c-BN(001)–zirconium monohydride interface; ML-r²SCAN; interface energy 2.4 J m⁻²
CoSn2 on 6H-SiC(000-1); ML-r²SCAN; interface energy 1.3 J m⁻²
indium phosphide (001)–ZrIr$_{2}$ interface; ML-r²SCAN; interface energy 0.4 J m⁻²
Pt3Sn on Si(110), with segregated Sn; ML-r²SCAN; interface energy -0.9 J m⁻²
SiGe(001)–Rh$_{2}$Sb interface; ML-r²SCAN; interface energy -0.4 J m⁻²
cadmium selenide (10-10)–Pd$_{2}$Ge interface; ML-r²SCAN; interface energy 1.0 J m⁻²
zinc oxide (000-1)–nickel monoboride interface; ML-r²SCAN; interface energy 0.9 J m⁻²
zinc oxide (10-10)–nickel antimonide interface; ML-r²SCAN; interface energy 1.2 J m⁻²
Ga$_{2}$AsSb(110)–YGa interface; ML-r²SCAN; interface energy -0.3 J m⁻²
TiNi2Ga on GaN(000-1); ML-r²SCAN; interface energy 0.9 J m⁻²
silicon(111)–Hf$_{3}$Rh$_{5}$ interface; ML-r²SCAN; interface energy 0.0 J m⁻²
PtAl2 on InAs(001); ML-r²SCAN; interface energy 0.9 J m⁻²